Surrogate-model predictions

rutile SnO₂, migration of the vanadium interstitial, q=+2
functional: ML-estimated HSE06 hybrid DFT
migration barrier: 1 eV

MgO in Fm-3m, vacancy-mediated lutetium diffusion, rock-salt, on Mg's site, paired with a vacancy of Mg, charge -1
functional: ML-estimated HSE06
migration barrier: 3.09 eV

wurtzite ZnO, Pd_i(+2)
functional: ML-estimated r2SCAN
migration barrier: 1.01 eV

GaSb, interstitially diffusing Ge in charge state 0, zinc-blende
functional: surrogate r2SCAN
migration barrier: 0.62 eV

ZnTe in F-43m, Y atom at an interstitial site carrying total charge +3, zinc-blende
functional: estimated r2SCAN
activation energy for migration: 1.36 eV

Y2O3, interstitial P atoms carrying total charge +3, bixbyite
functional: ML-predicted r2SCAN
long-range migration barrier: 1.96 eV

Si in Fd-3m, migration of interstitial yttrium, diamond-cubic, charge +1
functional: surrogate HSE06
migration energy: 1.6 eV

YOF in R-3m, interstitial Sn diffusion, rhombohedral, charge +2
functional: estimated r2SCAN
hopping barrier for long-range diffusion: 2 eV

orthorhombic Si2N2O, +3 state of the I_N-V_N pair
functional: ML-estimated HSE06
kinetic barrier to long-range diffusion: 4.67 eV

cubic BN, Y interstitial, q = +1
functional: ML-estimated r2SCAN
diffusion barrier: 1.86 eV

monoclinic ZrO2, +1 state of the interstitial Sb atom
functional: ML-estimated r2SCAN
activation energy for migration: 2.29 eV

Ge in Fd-3m, Ru_i in charge state +3, diamond-cubic
functional: ML-r2SCAN
diffusion barrier: 0.98 eV

zircon, ZrSiO4, Fe interstitial carrying total charge +1
functional: ML-r2SCAN
migration energy: 0.44 eV

β-gallium(III) oxide, diffusion of interstitial vanadium, +4 charge state
functional: ML-estimated r²SCAN
migration barrier: 0.95 eV

TiO2 in P42/mnm, Y_i(+3), rutile
functional: ML-estimated r2SCAN
migration enthalpy: 1.39 eV

Al2O3 in C2/m, W migration by the vacancy mechanism, θ-phase, on Al's site, paired with a vacancy of Al, charge -2
functional: ML-estimated r2SCAN
hopping barrier for long-range diffusion: 3.23 eV

wurtzite BeO, Be-site Ta with an adjacent Be vacancy in charge state -1
functional: ML-HSE06
migration barrier: 2.45 eV

bixbyite In2O3, interstitial Te atoms with charge +6
functional: ML-predicted r2SCAN
energy barrier for diffusion (excluding formation): 2.17 eV

CaF2, S atom at an interstitial site carrying total charge 0, fluorite-type
functional: surrogate r2SCAN
migration barrier: 0.64 eV

zinc-blende ZnSe, Zr_Zn with a neighbouring V_Zn with charge 0
functional: ML-estimated HSE06
diffusion barrier: 1.59 eV

LiTaO3, interstitial Co atoms [+2], rhombohedral
functional: ML-estimated HSE06
diffusion barrier: 1.83 eV

CdTe, interstitial Sn atom with charge 0, zinc-blende
functional: ML-estimated r2SCAN
migration barrier: 0.61 eV

HfO2 in P21/c, Be hopping via vacancies, monoclinic, on Hf's site, paired with a vacancy of Hf, charge -6
functional: surrogate r2SCAN
migration barrier: 1.82 eV

Cu2O in Pn-3m, diffusing Si interstitials carrying total charge +2, cuprite
functional: ML-predicted HSE06
migration barrier: 0.86 eV

3C-SiC, In_Si + V_Si complex carrying total charge 0
functional: ML-estimated r2SCAN
activation energy for migration: 5.8 eV

HfZrO4, diffusing Ta interstitials [0], ordered ferroelectric
functional: ML-estimated r2SCAN
migration energy: 1.94 eV

GaN in P63mc, +1 state of the F_N–V_N complex, wurtzite
functional: surrogate r2SCAN
migration barrier: 3.81 eV

SrTiO3 in I4/mcm, fluorine migration by the interstitial mechanism, tetragonal, charge -1
functional: surrogate r2SCAN
hopping barrier for long-range diffusion: 0.96 eV

zinc-blende GaP, interstitial W atoms in the +6 charge state
functional: ML-HSE06
activation energy for migration: 2.86 eV

rhombohedral LaAlO3, Mn in interstitial configuration with charge +2
functional: estimated r2SCAN
migration enthalpy: 1.8 eV

Al, vacancy-assisted Ti on Al sites (with V_Al), fcc
functional: ML-estimated r2SCAN
migration barrier: 1.4 eV

garnet Y3Al5O12, interstitial Zr in the +4 charge state
functional: ML-estimated HSE06
rate-limiting migration barrier: 1.63 eV